Neural-network predictions for known or invented materials (not first-principles results).

Calculations on trigonal aluminum molybdenum oxide Al5MoO9 in P-3, No. 147 with ML-HSE06 yield an estimated bandgap energy of 3.63 eV. With ML-r2SCAN, we obtain for rhombohedral ordered Mg0.5Hg0.5O in R-3m, No. 166 an ε_elec from r2SCAN of 4.70. With ML-r2SCAN, we obtain for an amorphous SiO2/HfO2 stack with an oxide layer whose cations are 75% barium and 25% lanthanum (remark: a learned potential made the glass; this method failed a lab check; the HfO2 is largely crystalline) a threshold voltage shift of -1.213 V. With ML-HSE06 + spin-orbit coupling, we obtain for the In0.875Ga0.125As0.625P0.375–AlxGa1−xSb (x = 0.75) heterointerface on GaSb(001) (remark: this method failed a lab check) a VBO (In0.875Ga0.125As0.625P0.375 − Al0.75Ga0.25Sb) of -0.32 eV. With ML-r2SCAN+rVV10, we obtain for the CoSi2(111)–ML antimonene interface a W_ad (unrelaxed) of 0.79 J m⁻². With ML-r2SCAN+rVV10 with HSE06 band edges, we obtain for P4/mmm FePt(101)/I-42m Cu2ZnGeSe4(101) (remark: this method failed a lab check) a Schottky barrier to the conduction band of 0.16 eV. Calculations on the TiS2–ML ZrS3 interface with ML-r2SCAN+rVV10 with HSE06 band edges (remark: this method failed a lab check) yield a Schottky barrier to the conduction band of 1.20 eV. Calculations on the (001) surface of Sc6Ti3Nb3Mo2N15 in Pmc21 with ML-r2SCAN yield an ionization energy of 3.43 eV. Calculations on PdAl4Si in I41/amd with ML-r2SCAN yield a bulk modulus B_0 of 103 GPa. With ML-r2SCAN, we obtain for tetragonal BrO4Tl in I4_1/a, No. 88 (remark: without LO-TO splitting) a maximum zone-center phonon frequency (no LO-TO splitting) of 861 cm^-1. Calculations on a Hf3Rh5 contact on SiGe(110) with ML-r2SCAN with HSE06 band edges (remark: this method failed a lab check) yield a Schottky barrier to the conduction band of 0.70 eV. Calculations on amorphous Ta0.8Sn0.2O2.4 on 4H-SiC with ML-r2SCAN with hybrid band edges (remark: a learned potential made the glass; this method failed a lab check) yield a conduction band offset (CBO, Ta0.8Sn0.2O2.4 minus 4H-SiC) of 0.23 eV. With ML-r2SCAN, we obtain for a neutral P vacancy in AgSi2BP4 in I-42m (P-rich) an E_f of 1.92 eV. With ML-r2SCAN, we obtain for CdO2 in Pa-3 a hole effective mass of 1.13 m0. Calculations on the In0.25Al0.125Ga0.625N–InxAl1−xN (x = 0.1875) heterointerface on Al0.0625Ga0.9375N(0001) with ML-HSE06 + spin-orbit coupling (remark: this method failed a lab check) yield a CBO (In0.1875Al0.8125N − In0.25Al0.125Ga0.625N) of 0.85 eV. Calculations on the interface between Ir(111) and Li2O(111) (antifluorite type) with ML-r2SCAN+rVV10 with HSE06 band edges yield a Schottky barrier to the conduction band of 5.47 eV. With ML-r2SCAN, we obtain for the (10-11) facet of hexagonal Os4Si3 in P6_3/m, No. 176 a work function φ of 4.92 eV. Calculations on NbCrN on β-Ga2O3(001) with ML-r2SCAN yield an interfacial energy per unit area (γ_int) of -0.73 J m⁻². Calculations on Ca2YNbO6 in P21/c with ML-r2SCAN+U yield an electron effective mass of 1.07 m0. Calculations on Ca18Zr3Nb3Fe2W2 in C2/m with ML-r2SCAN yield an enthalpy of formation of 0.17 eV/atom. Calculations on Be4AlC2HS in P63mc with ML-HSE06 with spin-orbit coupling where it matters, averaged at 300 K, over all directions yield an average effective mass of holes with the HSE06 hybrid functional of 0.76 m0. With an ML model of the study of adsorption in HSE06+D4 (starting from r2SCAN+rVV10's structures), we obtain for the (01-12) facet of rhombohedral Ge3Te4 in R-3m, No. 166 a HSE06-D4 adsorption energy of CO of -0.19 eV. Calculations on the (111) facet of monoclinic lithium cobalt gallium oxide LiCo7Ga8O16 in C2/m, No. 12 with ML-r2SCAN yield a surface energy of 1.03 J m⁻². Calculations on amorphous Zn74Ti26 oxide with ML-r2SCAN with HSE06's shift (remark: a learned potential made the glass; this method failed a lab check) yield an estimated Tauc optical gap of 3.57 eV. With ML-r2SCAN+rVV10 with HSE06 band edges, we obtain for a zirconium dopant on an yttrium site in tetragonal yttrium silver telluride YAgTe2 in P-42_1m, No. 113 (remark: further charges may be stable) an acceptor ionization energy (0/-) of 1.39 eV. Calculations on an oxygen dopant on a nitrogen site in cubic yttrium nitride (YN) in Fm-3m, No. 225 with ML-HSE06 (remark: further charges may be stable) yield a donor level (+/0) above E_v of 1.07 eV. With ML-r2SCAN+rVV10, we obtain for the interface between Be(0001) and MgF2(110) (rutile type) (remark: this method failed a lab check) an interfacial cleavage energy of 0.40 J m⁻². With ML-r2SCAN+rVV10, we obtain for amorphous MgO/La2O3-doped HfO2 (14.5 mol% MgO and 3.6 mol% La2O3) (remark: a learned potential made the glass) a modulus of elasticity in tension of 140 GPa. Calculations on amorphous Pt78Fe22 oxynitride with 30% N with ML-r2SCAN+rVV10 (remark: a learned potential made the glass) yield an energy of formation of -0.83 eV/atom. With ML-r2SCAN, we obtain for tetragonal Li8SSb2 in I4_1md, No. 109 a static dielectric constant ε_0 of 16.0. With ML-r2SCAN, we obtain for the (102) facet of orthorhombic titanium magnesium oxide Ti3MgO2 in Fddd, No. 70 a work function φ of 3.36 eV. Calculations on rhombohedral CeHITe in R3m, No. 160 with ML-r2SCAN+rVV10 yield an electron effective mass of 25.4 m0.